LaB6 on Si(111); ML-r2SCAN with HSE06 band edges (remark: this method failed a lab check); Schottky barrier to the conduction band 0.49 eV
amorphous Si64Al27Ti9 oxide; ML-hybrid DFT (HSE06) (remark: a learned potential made the glass); estimated band gap including tail states 4.62 eV
Pd9PtZn2 in P4/mmm, (110) surface; ML-DFT (r2SCAN); electron work function 4.83 eV
cubic Ba₄LaScSb₂O₁₂ in No. 225; ML-hybrid DFT (HSE06); ε∞ 3.92
rhombohedral Gd₂Mg₂O₅(0001) slab in No. 166; ML-DFT (r2SCAN); surface formation energy 0.55 J m⁻²
film of HgF₂ (111) on Ca₂SnO₄ (010); ML-r2SCAN+rVV10 (remark: this method failed a lab check); separation work 1.68 J m⁻²
ScTiRh2 in P4/mmm; ML-DFT (r2SCAN); bulk modulus K 171 GPa
a-Zr-Se-Sb (21 at.% Se and 20 at.% Sb, balance Zr); ML-r2SCAN with HSE06's shift (remark: a learned potential made the glass; this method failed a lab check); estimated Tauc optical gap 2.50 eV
interface of Si₀.₂₁₈₇₅Ge₀.₇₈₁₂₅ with Si₀.₃₄₃₇₅Ge₀.₆₅₆₂₅ on a (110) Si substrate; ML-HSE06 with spin–orbit coupling (remark: this method failed a lab check); conduction-band offset (Si₀.₃₄₃₇₅Ge₀.₆₅₆₂₅ minus Si₀.₂₁₈₇₅Ge₀.₇₈₁₂₅) 0.01 eV
Na4V6Sb3As2O24 in P-1; ML-HSE06, on the structure from r2SCAN+U; ε∞ 3.73
VZn/Al₂O₃, with 2 O/nm² at the interface; ML-DFT (r2SCAN) (remark: a learned potential made the glass; this method failed a lab check); effective gate work function φm,eff 4.17 eV
cubic TiPdPb(310) slab in No. 216, from the bulk band edges; ML-hybrid DFT (HSE06); ionization potential 4.35 eV
Mg4Pd5Sb4 in P-4m2; ML-DFT (r2SCAN); modulus of elasticity in shear 30.7 GPa
orthorhombic Ta₅Ti₃PbO₁₀ in No. 63; ML-r2SCAN+rVV10; E_form -2.57 eV atom⁻¹
interface of In₀.₁₈₇₅Al₀.₀₆₂₅Ga₀.₇₅As with CdS on a (001) GaAs substrate; ML-HSE06 with spin–orbit coupling (remark: this method failed a lab check); valence-band offset (In₀.₁₈₇₅Al₀.₀₆₂₅Ga₀.₇₅As minus CdS) 1.39 eV
Tm₂O₃ on a MoS₂ monolayer substrate; ML-r2SCAN with hybrid band edges (remark: a learned potential made the glass; this method failed a lab check; 4f levels left out); electron injection barrier 3.28 eV
Ti2MnCoIr2Ga2 in P-4m2; ML-DFT (r2SCAN); E_form -0.67 eV atom⁻¹
orthorhombic CaSi₃Pb₃O₁₄ in No. 71; ML-DFT (r2SCAN); electron effective mass 0.54 m₀
largely disordered Hf₃Al/Al₂O₃; ML-DFT (r2SCAN) (remark: a learned potential made the glass; this method failed a lab check); effective gate work function φm,eff 3.62 eV
monoclinic TlHgSe(20-1) slab in No. 12; an ML model of the study of adsorption in HSE06+D4 (starting from r2SCAN's structures); E_ads(O) from HSE06+D4 2.09 eV
monoclinic BaSrZn₂S₄ in No. 10; ML-r2SCAN and r2SCAN+rVV10; total (electronic + ionic) dielectric constant 11.8
amorphous Bi37Mg35W19Te9 oxide; ML-DFT (r2SCAN) (remark: a learned potential made the glass); εs 17.9
GaS monolayer/Re (0001); ML-r2SCAN+rVV10; unrelaxed interfacial cleavage energy 1.08 J m⁻²
BaSnGePN5 in P212121; ML-DFT (r2SCAN); direction-averaged phonon thermal conductivity of the isotopically pure crystal at 300 K from the Boltzmann transport equation with r2SCAN 4.7 W m-1 K-1
EuTa12Cr2Pd5 in R-3; ML-DFT (r2SCAN); modulus of elasticity in shear 66 GPa
largely disordered AlHf on amorphous SiO2; ML-DFT (r2SCAN) (remark: a learned potential made the glass; this method failed a lab check); effective gate work function φm,eff 3.76 eV
monoclinic Y₂PtGa(20-1) slab in No. 11; ML-DFT (r2SCAN); surface formation energy 1.15 J m⁻²
film of Pt (111) on CuGaO₂ (01-12); ML-r2SCAN+rVV10 (remark: this method failed a lab check); separation work 1.62 J m⁻²
Ir2Si on ZnO(000-1); ML-DFT (r2SCAN); interfacial energy γ 0.51 J m⁻²
W (110) coating on RuB₂ (110); ML-r2SCAN+rVV10 (remark: this method failed a lab check); ideal work of separation (W_sep) 5.14 J m⁻²
tetragonal Zn₂GeSiP₄ in No. 82, As on the Si site; ML-DD-RSH-CAM (remark: further charges may be stable); (0/-) level relative to the valence band maximum 1.88 eV
Cmcm CrB(010) on I4/mcm KN3(001); ML-r2SCAN+rVV10 with HSE06 band edges (remark: this method failed a lab check); Schottky barrier to the conduction band 2.94 eV